According to ML-r2SCAN, AcScO2Te (P4mm) has an electron effective mass m<sub>e</sub>* along the c direction of 1.94 m_0.
According to ML-r²SCAN+rVV10, orthorhombic cadmium zinc iodide (CdZn<sub>2</sub>I<sub>5</sub>) (Pmc2<sub>1</sub>) has an electron effective mass m<sub>e</sub>* along the c direction of 0.62 m_0.
According to ML-r²SCAN+U, rhombohedral MoGeF<sub>6</sub> (R-3) has an electron effective mass m<sub>e</sub>* along the c direction of 6.2 m_0.
At the ML-r2SCAN level, GdGeO (R-3m) shows an electron effective mass m<sub>e</sub>* along the c direction of 1.07 m_0.
According to ML-r²SCAN+rVV10, tetragonal PrOAt (P4/nmm) has an electron effective mass m<sub>e</sub>* along the c direction of 3.8 m_0.
According to ML-r²SCAN+rVV10, trigonal potassium silver cerium chloride (KAgCeCl<sub>6</sub>) (P-31c) has an electron effective mass m<sub>e</sub>* along the c direction of 48 m_0.
According to ML-r²SCAN+U+rVV10, Ti3CrO8 (R-3m) has an electron effective mass m<sub>e</sub>* along the c direction of 4.4 m_0.
At the ML-r2SCAN level, Na4NiH6 (Amm2) shows an electron effective mass m<sub>e</sub>* along the c direction of 0.62 m_0.
According to ML-r2SCAN, trigonal cesium thallium molybdenum oxide (CsTl<sub>3</sub>Mo<sub>2</sub>O<sub>8</sub>) (P-3m1) has an electron effective mass m<sub>e</sub>* along the c direction of 2.55 m_0.
At the ML-r²SCAN+rVV10 level, Rb2Cs2ZnSb2 (P-1) shows an electron effective mass m<sub>e</sub>* along the c direction of 0.265 m_0.
According to ML-r2SCAN, rhombohedral mercuric cyanamide (HgCN<sub>2</sub>) (R-3m) has an electron effective mass m<sub>e</sub>* along the c direction of 0.74 m_0.
At the ML-r²SCAN+rVV10 level, tetragonal silver zinc gallium telluride (AgZn<sub>2</sub>GaTe<sub>4</sub>) (I-42m) shows an electron effective mass m<sub>e</sub>* along the c direction of 0.117 m_0.
According to ML-r²SCAN+U, Ba3CoTa2O9 (P-3m1) has an electron effective mass m<sub>e</sub>* along the c direction of 1.65 m_0.
At the ML-r2SCAN level, tetragonal lead gadolinium copper oxide (PbGdCuO<sub>3</sub>) (I-42m) shows an electron effective mass m<sub>e</sub>* along the c direction of 0.80 m_0.
At the ML-r2SCAN level, CaCuF4 (Cmc21) shows an electron effective mass m<sub>e</sub>* along the c direction of 9.4 m_0.
According to ML-r²SCAN+rVV10, orthorhombic Sc<sub>2</sub>SeS<sub>2</sub> (Cmcm) has an electron effective mass m<sub>e</sub>* along the c direction of 0.74 m_0.
According to ML-r²SCAN+U, K2Rb2TiO4 (P-1) has an electron effective mass m<sub>e</sub>* along the c direction of 0.57 m_0.
According to ML-r²SCAN+rVV10, orthorhombic CH<sub>5</sub>MnSe<sub>4</sub>P (Pnma) has an electron effective mass m<sub>e</sub>* along the c direction of 3.0 m_0.
At the ML-r²SCAN+rVV10 level, RbLiRh2Cl4 (I222) shows an electron effective mass m<sub>e</sub>* along the c direction of 4.8 m_0.
According to ML-r2SCAN, hexagonal potassium sodium lutetium fluoride (K<sub>3</sub>NaLu<sub>12</sub>F<sub>40</sub>) (P6<sub>3</sub>mc) has an electron effective mass m<sub>e</sub>* along the c direction of 0.64 m_0.
According to ML-r²SCAN+rVV10, monoclinic Pu<sub>4</sub>H<sub>4</sub>IBr<sub>3</sub>O<sub>4</sub> (P2<sub>1</sub>) has an electron effective mass m<sub>e</sub>* along the c direction of 20.3 m_0.
At the ML-r2SCAN level, tetragonal ytterbium orthoniobate (YbNbO<sub>4</sub>) (I4<sub>1</sub>/amd) shows an electron effective mass m<sub>e</sub>* along the c direction of 31 m_0.
According to ML-r²SCAN+rVV10, trigonal C<sub>6</sub>H<sub>11</sub>Si<sub>2</sub>O<sub>4</sub>P (P-3m1) has an electron effective mass m<sub>e</sub>* along the c direction of 1.31 m_0.
At the ML-r²SCAN+U level, orthorhombic CaSr<sub>7</sub>Mn<sub>2</sub>Ti<sub>6</sub>O<sub>24</sub> (Amm2) shows an electron effective mass m<sub>e</sub>* along the c direction of 1.23 m_0.
At the ML-r2SCAN level, orthorhombic potassium silver chromium oxide (KAgCr<sub>2</sub>O<sub>7</sub>) (Pnma) shows an electron effective mass m<sub>e</sub>* along the c direction of 8.7 m_0.
According to ML-r2SCAN, Sr3(BO3)2 (Pnnm) has an electron effective mass m<sub>e</sub>* along the c direction of 0.49 m_0.
At the ML-r2SCAN level, orthorhombic magnesium beryllium mercury sulfide (Mg<sub>2</sub>BeHgS<sub>4</sub>) (Pnma) shows an electron effective mass m<sub>e</sub>* along the c direction of 0.36 m_0.
According to ML-r²SCAN+rVV10, triclinic AsPS<sub>4</sub> (P-1) has an electron effective mass m<sub>e</sub>* along the c direction of 1.27 m_0.
At the ML-r²SCAN+U+rVV10 level, rhombohedral francium zinc magnesium chloride (Fr<sub>3</sub>ZnMg<sub>2</sub>Cl<sub>9</sub>) (R3m) shows an electron effective mass m<sub>e</sub>* along the c direction of 0.43 m_0.
At the ML-r2SCAN level, MnGa2S4 (I-42m) shows an electron effective mass m<sub>e</sub>* along the c direction of 0.43 m_0.
According to ML-r²SCAN+U, orthorhombic scandium cobalt oxide (Sc<sub>3</sub>CoO<sub>6</sub>) (Cmc2<sub>1</sub>) has an electron effective mass m<sub>e</sub>* along the c direction of 22.1 m_0.
At the ML-r²SCAN+rVV10 level, RbCaScCl6 (P-31c) shows an electron effective mass m<sub>e</sub>* along the c direction of 37 m_0.